formula, symmetry, system, functional, remark, result
orthorhombic Al2Cu7LaPd6Si2, Cmm2, -, ML-HSE06 hybrid DFT, -, predicted bandgap 0.00 eV
Nb3V2Ge3C, P63/mcm, (21-30) surface, ML-r²SCAN+rVV10, -, work function 4.69 eV
HgMgSe2, Pmn21, interstitial Mg, ML-HSE06 hybrid DFT, further charges may be stable, transition level ε(+/0) measured from the VBM 1.42 eV
InAs channel with an a-Ga0.9Al0.1O1.5 dielectric, -, -, ML-r²SCAN with hybrid band edges, a learned potential made the glass; this method failed a lab check, conduction-edge offset (Ga0.9Al0.1O1.5 relative to InAs) 1.42 eV
film of Be3Ru on a-ZrO2, -, -, ML-r2SCAN meta-GGA, a learned potential made the glass, unrelaxed work of separation 3.55 J/m^2
rhombohedral F6GeSn, R-3, "neutral missing fluorine atom (VF), F-rich", ML-r2SCAN meta-GGA, -, E_f 4.58 eV
orthorhombic Cu4GaTbYZn3, Pmm2, -, ML-r2SCAN meta-GGA, -, G-modulus 42.6 GPa
orthorhombic Al16Hf7O40Si, Pmm2, -, ML-HSE06 hybrid DFT, -, predicted bandgap 5.78 eV
tetragonal IrP2PtY, I-4m2, -, ML-r2SCAN meta-GGA, -, ΔEf -1.03 eV atom⁻¹
BaCd2SiBr2, P3, -, ML-r2SCAN meta-GGA, -, G-modulus 9.7 GPa
orthorhombic PbSr3Te4, Pmmm, -, ML-r²SCAN+rVV10, -, bulk elastic modulus 38.7 GPa
amorphous In36Ge11As25Se28 (at.%), -, -, ML-r²SCAN with HSE06's shift, a learned potential made the glass; this method failed a lab check, predicted optical band gap (Tauc) 0.62 eV